At the ML-r2SCAN+rVV10 level, RbSiSe2 (P2/c) shows a formation energy of -0.95 eV per atom.

According to ML-r²SCAN, Cu4AgIn7 (P4/m) has a formation energy of 0.00 eV per atom.

At the ML-r²SCAN level, Sc₁₂NbGaPt₁₀ (Amm2) shows a formation energy of -1.14 eV per atom.

At the ML-r²SCAN level, Sc₃Al₈C₈ (P3̄m1) shows a formation energy of -0.42 eV per atom.

At the ML-r2SCAN+rVV10 level, Ag₇LiI₈ (F4̄3m) shows a formation energy of -0.38 eV per atom.

At the ML-r²SCAN level, Ru5Al2P4 (P-62m) shows a formation energy of -0.64 eV per atom.

According to ML-r²SCAN, Dy₄Se₇ (Pc) has a formation energy of -2.00 eV per atom.

At the ML-LDA level, Ti₅N₆ (C2/m) shows a formation energy of -1.89 eV per atom.

At the ML-r²SCAN level, BaTb2Ga2Mo3Rh9 (Cmmm) shows a formation energy of -0.50 eV per atom.

According to ML-r²SCAN, CaSn3S4 (P-1) has a formation energy of -0.94 eV per atom.

According to ML-r2SCAN+rVV10, ZnGaAlS₄ (I4̄) has a formation energy of -1.04 eV per atom.

At the ML-r2SCAN+rVV10 level, KSbSeS (P1) shows a formation energy of -0.80 eV per atom.

According to ML-r²SCAN, LaGd3Si4O14 (R-3m) has a formation energy of -3.37 eV per atom.

At the ML-r²SCAN level, LaY12Zn11Cu15Rh (Cmcm) shows a formation energy of -0.35 eV per atom.

According to ML-r²SCAN, Y₆AuIn (I4/mmm) has a formation energy of -0.35 eV per atom.

According to ML-r²SCAN, HfTiCu2Pd4 (Pmmn) has a formation energy of -0.55 eV per atom.

At the ML-r2SCAN+rVV10 level, CsYK2I6 (P21) shows a formation energy of -1.69 eV per atom.

According to ML-r2SCAN+U, CeNb₃O₉ (Iba2) has a formation energy of -3.17 eV per atom.

According to ML-r²SCAN, Na₂YNpO₆ (P2₁/c) has a formation energy of -2.83 eV per atom.

At the ML-r2SCAN+rVV10 level, Cd₂SrGeTe₄ (Cm) shows a formation energy of -0.70 eV per atom.

At the ML-r2SCANh level, AuInAl14O24 (P1) shows a formation energy of -3.00 eV per atom.

According to ML-r²SCAN, EuNp₈Tl₇O₃₂ (Pc) has a formation energy of -2.42 eV per atom.

According to ML-r2SCAN+rVV10, AlSb₂Se₂Cl₄ (P1̄) has a formation energy of -1.10 eV per atom.

At the ML-optB86b-vdW level, PoTe₂ (P3̄m1) shows a formation energy of -0.03 eV per atom.